# ML estimates for materials that may not exist

amorphous Si65Sc35 oxynitride with 28% N was studied in ML-r2SCAN (remark: a learned potential made the glass), where its form. energy equals -2.6 eV per atom.

Within ML-r2SCAN, a V_In (q = 0) center in Zn₅In₃Ga₃Bi₄O₂₀ (P-42₁m) (In-rich) is found to have a defect formation enthalpy ΔH_f of 7.3 eV.

Within ML-r2SCAN, a V_N (q = 0) center in lanthanum tantalum oxynitride (P1) (N-rich) is found to have a defect formation enthalpy ΔH_f of 3.1 eV.

Y₄Zn₄Sn₂Rh₅O₅ (R3m) was studied in ML-r2SCAN, where its shear modulus equals 46 GPa.

Within ML-r2SCAN, Sc₉Ag₃O₂ (P-3m1) is found to have a Drude plasma energy ħΩ_p of 1.8 eV.

Within ML-r²SCAN+rVV10, MgZnTe2 (I-42d) is found to have a static dielectric constant ε_0 of 9.

Within ML-r2SCAN, the a-SiO₂/a-HfO₂ interface with Dy–Sn oxide interlayer (cation ratio 50:50, total cation dose 3.6×10¹⁴ cm⁻²) (remark: a learned potential made the glass; this method failed a lab check; the HfO2 is largely crystalline) is found to have a V_th shift of -0.20 V.

Within ML-r2SCAN, the (101) surface of MnPaGe2 (P21) is found to have a surface energy γ of 1.2 J/m2.

NiGa₄O₇ (C2/c) was studied in ML-r2SCAN (remark: without LO-TO splitting), where its top zone-centre optical mode equals 805 1/cm.

Within ML-r²SCAN with hybrid band edges, the a-Al₀.₉Sn₀.₁O₁.₄₅/InP interface (remark: a learned potential made the glass; this method failed a lab check) is found to have a ΔE_c (barrier for electrons) of 1.9 eV.

Within ML-r²SCAN with HSE06 band edges, a vanadium interstitial in iron orthovanadate (I4₁/a) (remark: further charges may be stable) is found to have a (0/1-) defect level above the top of the valence band of 2.7 eV.

Within an ML model of the study of adsorption in HSE06+D4 (starting from r²SCAN's structures), the (001) surface of AgNi2Al (Pnma) is found to have a ΔE_H* (HSE06+D4) of -0.6 eV.

Within ML-HSE06 + spin-orbit coupling, Hg0.3125Zn0.3125Cd0.375S0.1875Se0.8125/AlAs0.625Sb0.375 on In0.9375Ga0.0625P(001) (remark: this method failed a lab check) is found to have a ΔE_c (AlAs₀.₆₂₅Sb₀.₃₇₅ relative to Hg₀.₃₁₂₅Zn₀.₃₁₂₅Cd₀.₃₇₅S₀.₁₈₇₅Se₀.₈₁₂₅) of 1.2 eV.

Within ML-r2SCAN, V₂PtC (P4₁) is found to have a predicted bandgap of 0.0 eV.

Within ML-r2SCAN, the SiMoC₂ (10-14) surface (P6₃/mmc) is found to have an electron work function of 4.6 eV.

Within ML-r2SCAN, Y₂VSrS₅ (Cmc2₁) is found to have a predicted bandgap of 0.5 eV.

Within an ML model of a learned potential, amorphous Si₀.₅₅Ti₀.₃₄Y₀.₁₁O₁.₅₆₃N₀.₂₅₄ is found to have a dens. of 3.2 g cm⁻³.

Within ML-r²SCAN+D3, amorphous Si₈Sb₂₁S₃₂Se₃₉ (remark: a learned potential made the glass) is found to have a form. energy of -0.2 eV per atom.

Ca₂MgAs₂ (Cmc2₁) (temperature: 300) was studied in ML-r²SCAN+rVV10, where its direction-averaged phonon thermal conductivity of the isotopically pure crystal at 300 K from the Boltzmann transport equation with r2SCAN equals 3.2 W/mK.

Within ML-HSE06, La2NbO4(PO4) (P21) is found to have a predicted bandgap of 5.4 eV.

The (010) surface of Zr4AgSb2Se2S9 (Cmmm) was studied in an ML model of the study of adsorption in HSE06 (starting from r²SCAN+rVV10's structures), where its hybrid-DFT (HSE06) adsorption energy for *O equals 1.2 eV.

Within ML-HSE06 on a learned potential's paths, magnesium vacancy migration in magnesium monosulfide (P3₂21) (ion charge: 2, path: the easiest) is found to have a migration energy barrier of 0.5 eV.

Within an ML model of a learned potential, amorphous Si₀.₆₆Zn₀.₃₄O₁.₀₄₈N₀.₄₀₈ is found to have a dens. of 3.0 g cm⁻³.

cadmium diiodide (R-3m) was studied in ML-r²SCAN and r²SCAN+rVV10, where its ε_∞ equals 4.8.

Within ML-r²SCAN+rVV10, IrAsS (Pmn2₁) is found to have an E_form of -0.7 eV per atom.

PbSnO3/CaSnO3 on SrZr0.5Hf0.5O3(001) was studied in an ML model of a dielectric-dependent hybrid + spin-orbit coupling (remark: this method failed a lab check), where its ΔE_v (PbSnO₃ relative to CaSnO₃) equals 1.2 eV.

the a-Nb₀.₉Al₀.₁O₂.₄/SiGe interface was studied in ML-r²SCAN with hybrid band edges (remark: a learned potential made the glass; this method failed a lab check), where its ΔE_c (barrier for electrons) equals 0.5 eV.

Within ML-r²SCAN+rVV10, TlCa₂SbO₆ (P2₁/c) is found to have an effective mass of a hole (m*_h) of 2.6 mₑ.

Within ML-r²SCAN+U, the Na₃MnF₇ (100) surface (P4/mbm) (from the bulk band edges) is found to have an E_vac − E_VBM of 7.7 eV.

CrGa₄Ge (P222₁) was studied in ML-r2SCAN, where its Drude plasma energy ħΩ_p equals 2.9 eV.

Within ML-r²SCAN+D3, amorphous As28Ga7Te45Ge20 (remark: a learned potential made the glass) is found to have a form. energy of 0.0 eV per atom.

Within ML-r2SCAN, ThFe₂B₂ (I4/mmm) is found to have an electron-phonon resistivity at 300 K of 27 μΩ-cm.